Estimates for ideal, clean interfaces

According to ML-estimated r2SCAN+rVV10, the Pb-terminated PbTiO₃(100)–CuAu(101) interface (remark: this method failed a lab check: a work of adhesion's change between two substrates) has a reversible work per unit area to separate the interface into two free surfaces of 0.73 J m⁻².
At the ML-estimated r2SCAN+rVV10 level, the W(100) (Im3̄m)/cubic Sr₃BiN(110) interface (remark: this method failed a lab check: work of separation) shows a work per unit area to separate the interface into two free surfaces of 1.15 J m⁻².
According to ML-estimated r2SCAN+rVV10, the tetragonal MoSi₂(001)/tetragonal CrO₂(100) interface has a work per unit area to separate the interface into two free surfaces of 2.8 J m⁻².
According to ML-estimated r2SCAN+rVV10, Fm-3m VN(100) on Cmcm CrB(010) has a work per unit area to separate the interface into two free surfaces of 5.58 J m⁻².
At the ML-estimated r2SCAN+rVV10 level, the cubic BaO(100)/tetragonal AgAlSe₂(101) interface shows a work per unit area to separate the interface into two free surfaces of 0.61 J m⁻².
At the ML-estimated r2SCAN+rVV10 level, the orthorhombic CaTi₂O₄(010)/tetragonal Ti₅Se₄(100) interface shows a work per unit area to separate the interface into two free surfaces of 1.01 J m⁻².
According to ML-estimated r2SCAN+rVV10, the hexagonal Ru(0001)/cubic Nb₃Al₂C(110) interface has a work per unit area to separate the interface into two free surfaces of 4.52 J m⁻².
At the ML-estimated r2SCAN+rVV10 level, the monoclinic Pd₅B₂(100)/tetragonal VNi₃(112) interface shows a work per unit area to separate the interface into two free surfaces of 3.76 J m⁻².
At the ML-estimated r2SCAN+rVV10 level, I4/mcm Cr5B3(112) on I41/amd YSi2(001) shows a work per unit area to separate the interface into two free surfaces of 3.61 J m⁻².
At the ML-estimated r2SCAN+rVV10 level, the hexagonal Ti₃SiC₂(0001)/hexagonal Pt₂B(0001) interface shows a work per unit area to separate the interface into two free surfaces of 6.22 J m⁻².
According to ML-estimated r2SCAN+rVV10, the YVO₄(100)–Pd(111) interface (remark: this method failed a lab check: a work of adhesion's change between two substrates) has a reversible work per unit area to separate the interface into two free surfaces of 0.93 J m⁻².
At the ML-estimated r2SCAN+rVV10 level, the cubic DyH₂(110)/cubic YPd₃(110) interface shows a work per unit area to separate the interface into two free surfaces of 2.56 J m⁻².
According to ML-estimated r2SCAN+rVV10, the LaOCl(001)–Ag(111) interface (remark: this method failed a lab check: a work of adhesion's change between two substrates) has a reversible work per unit area to separate the interface into two free surfaces of 0.44 J m⁻².
At the ML-estimated r2SCAN+rVV10 level, the monoclinic TiO(001)/hexagonal Sc₅Ge₃(101̄1) interface shows a work per unit area to separate the interface into two free surfaces of 2.21 J m⁻².
According to ML-estimated r2SCAN+rVV10, the trigonal Sc₂C(0001)/orthorhombic LaInO₃(110) interface (remark: this method failed a lab check: work of separation) has a work per unit area to separate the interface into two free surfaces of 3.49 J m⁻².
According to ML-estimated r2SCAN+rVV10, Pm-3m MgAu(100) on P-6m2 ZrTe(11-20) has a work per unit area to separate the interface into two free surfaces of 1.59 J m⁻².